{"compound": "Y3Au2/Si(111) contact, with W segregation", "method": "ML-r2SCAN with HSE06 band edges", "remark": "this method failed a lab check", "electron injection barrier [eV]": 0.32}
{"compound": "TiRe on Si(111), with segregated Sb", "method": "ML-r2SCAN with HSE06 band edges", "remark": "this method failed a lab check", "electron injection barrier [eV]": 0.29}
{"compound": "ScRu/InAs(110) contact", "method": "ML-r2SCAN with HSE06 band edges", "remark": "this method failed a lab check", "electron injection barrier [eV]": -0.55}
{"compound": "ScNiGa2/InAlAs2(001) contact", "method": "ML-r2SCAN with HSE06 band edges", "remark": "this method failed a lab check", "electron injection barrier [eV]": 0.37}